1. R3c BiFeO3(11-20) on P4/nmm BaZrN2(001): ML-r²SCAN+rVV10 (remark: this method failed a lab check) W_sep 1.3 J m⁻²
2. RaInIO6 in C222, No. 21: ML-r2SCAN (remark: without LO-TO splitting) highest-frequency Γ mode without LO–TO splitting 721 cm^-1
3. Y7Te10 in I-4, (110) surface: ML-RPBE E_ads(H) from RPBE -0.5 eV
4. cesium calcium hydride (CsCaH3) in Pnma, No. 62: ML-r2SCAN predicted band gap 3.8 eV
5. Ca9Cr3AgTe19O3 in R3, No. 146: ML-r²SCAN, quasi-harmonic to first order average linear CTE at room temperature (r2SCAN) 16 10⁻⁶/K
6. HgTeO2F2 in Cmcm, (023) surface, from the bulk band edges: ML-r2SCAN ionisation energy 7.3 eV
7. junction between GaSb and Ga0.875Al0.125Sb, pseudomorphic on GaAs(110): ML-HSE06 + spin-orbit coupling (remark: this method failed a lab check) band offset CBM(Al0.125Ga0.875Sb) − CBM(GaSb) 0.0 eV
8. MnAl3CuNi3O12 in Cc, No. 9: ML-r²SCAN+U ΔHf -2.1 eV/atom
9. (10-10)-oriented Cu2Ge3O8 surface in P63mc, No. 186: ML-r2SCAN specific surface energy 1.0 J m⁻²
10. amorphous Pb4Te77Si19: ML-r²SCAN+rVV10 (remark: a learned potential made the glass) energy of formation from the elements 0.0 eV/atom
11. terbium gallium mercury telluride Tb2Ga4HgTe7 in Pnma, No. 62, (100) surface plane: ML-r2SCAN (remark: 4f levels left out) ionisation energy 4.9 eV
12. CaSe(100) on a monoclinic Al2O3(100) substrate: ML-r²SCAN+rVV10 (remark: this method failed a lab check) W_sep 0.4 J m⁻²